# Predictions of a model fitted to DFT (not first-principles results)

| compound | method | remark | threshold voltage shift [V] |
|---|---|---|---|
| amorphous SiO2/HfO2 with an oxide layer of 75% Cs and 25% Tc | ML-r²SCAN | a learned potential made the glass; this method failed a lab check; the HfO2 is largely crystalline | -1.58 |
| amorphous SiO2/HfO2 with a mixed-oxide dipole layer (75% Ti, 25% La) | ML-r²SCAN | a learned potential made the glass; this method failed a lab check; the HfO2 is largely crystalline | -0.22 |
| amorphous SiO2/HfO2 with a mixed-oxide dipole layer (75% Sm, 25% Zr) | ML-r²SCAN | a learned potential made the glass; this method failed a lab check; the HfO2 is largely crystalline | -0.40 |
| amorphous SiO2/HfO2 with a mixed-oxide dipole layer (75% Ti, 25% Ca) | ML-r²SCAN | a learned potential made the glass; this method failed a lab check; the HfO2 is largely crystalline | -0.27 |
| amorphous SiO2/HfO2 with a mixed-oxide dipole layer (75% Dy, 25% Te) | ML-r²SCAN | a learned potential made the glass; this method failed a lab check; the HfO2 is largely crystalline | -0.42 |
| amorphous SiO2/HfO2 with a mixed-oxide dipole layer (75% C, 25% Li) | ML-r²SCAN | a learned potential made the glass; this method failed a lab check; the HfO2 is largely crystalline | -0.94 |
| amorphous SiO2/HfO2 with a mixed-oxide dipole layer (75% Th, 25% Ga) | ML-r²SCAN | a learned potential made the glass; this method failed a lab check; the HfO2 is largely crystalline | -0.29 |
| amorphous SiO2/HfO2 with a mixed-oxide dipole layer (75% Ba, 25% Pm) | ML-r²SCAN | a learned potential made the glass; this method failed a lab check; the HfO2 is largely crystalline | -1.19 |